We used a machine-learned model to estimate what the named method would give for every value below; these are not calculations or measurements. Some random noise has been added.

The ML-estimated r2SCAN functional places the film-substrate work of separation (including relaxation, with the impurity remaining on the surface where it is more stable) for the Sn(100)/Ti-ended Ti5Si3(0001) (Mn5Si3 structure) stack with an amount of F equivalent to 0.56 ML between the layers (remark: not checked against measurements) at 0.5 J/m².
ML-estimated r2SCAN interfacial work of separation for K(110) on rock salt-type TiN(110) with B at 12.3 atoms per nm² where the two meet (remark: not checked against measurements): 1.3 J/m².
ML-estimated r2SCAN puts the film-substrate work of separation (including relaxation, with the impurity remaining on the surface where it is more stable) for Al-ended aluminium diboride-type AlB2(0001) coated with Tl(0001), with Mn at 11.5 atoms per nm² at the boundary (remark: not checked against measurements) at 2.05 J/m².
We report the ML-estimated r2SCAN relaxed adhesion energy (work per area to split the interface, minimized over which surface keeps the impurity) for the Li(110)/B-ended TiB2(0001) (aluminium diboride structure) boundary decorated with Ti at 2.5 atoms per nm² (remark: not checked against measurements) as 3.2 J/m2.
Evaluating the relaxed work of separation for TiN(001) on NbB(010) (CrB structure) with 0.44 ML of S where the two meet (remark: not checked against measurements) with ML-estimated r2SCAN gives 0.5 J/m2.
Our ML-estimated r2SCAN estimate of the work of separation (relaxed separated slabs minus the joined interface, per unit area, with the impurity on its preferred side) for a layer of K(110) on a substrate of B-ended CuAl2-type Ta2B(001) with an amount of Cl equivalent to 2.29 ML sandwiched between them (remark: not checked against measurements) is 0.04 J/m².
Method: ML-estimated r2SCAN; property: relaxed film-substrate work of separation; structure: Bi(0001) bonded to V-ended VB2(0001) (aluminium diboride structure) with 9.7e14 atoms/cm² of H in between (remark: not checked against measurements); value: 0.8 J/m2.
In the case of Nb(110)/delafossite-type PtCoO2(01-12) with Si at 0.83 monolayer coverage between film and substrate (remark: not checked against measurements), the work of separation after relaxation from ML-estimated r2SCAN is 2.16 J/m2.
Based on ML-estimated r2SCAN, the relaxed work of separation for AgMg(110) on ZrO2(111) (baddeleyite structure) with 2/3 ML of O trapped beneath the film (remark: not checked against measurements) is estimated at 1.4 J/m².
The ML-estimated r2SCAN prediction for the impurity-modified work of separation of wurtzite-type GaN(10-10) covered first with 6.1e14 C atoms per square centimetre and then with CuZn(110) (remark: not checked against measurements) is 1.2 J/m².
In the ML-estimated r2SCAN+rVV10 description of Cu(111) on corundum-type In2O3(0001) with C at a dose of 1.0e15 cm^-2 where the two meet (remark: this method failed a lab check: a work of adhesion's change between two substrates), the relaxed film-substrate work of separation is about 1.0 J/m².
For the NiAl(110)-on-NiSi(111) (MnP structure) interface carrying a sheet density of 2.6e14 B atoms per cm² (remark: not checked against measurements), ML-estimated r2SCAN gives the interfacial work of separation (both surfaces relaxed, impurity retained by the one that binds it more strongly) as 2.7 J/m2.
The relaxed separation energy per unit area obtained with ML-estimated r2SCAN for the Ag(001)/rutile-type MgF2(110) boundary decorated with 6.1e14 Cl atoms per square centimetre (remark: not checked against measurements) is 0.2 J/m².
We report the ML-estimated r2SCAN+rVV10 relaxed separation energy per unit area for the Sb(0001)-on-fluorite-type SrF2(111) interface carrying 7.0 H atoms per square nanometre (remark: this method failed a lab check: a work of adhesion's change between two substrates) as 0.3 J/m2.
Checked the ML-estimated r2SCAN relaxed adhesion energy (work per area to split the interface, minimized over which surface keeps the impurity) for Cr(110) on N-ended antiperovskite-type Ti3AlN(001) with H at 6.9 atoms per nm² where the two meet (remark: not checked against measurements) and got 3.16 J/m².
The ML-estimated r2SCAN prediction for the relaxed work of separation (impurity left on the energetically preferred surface) of Cd(0001) on rock salt-type ZrC(001) with 10.9 atoms of Si per square nanometre trapped beneath the film (remark: not checked against measurements) is about 0.55 J/m2.
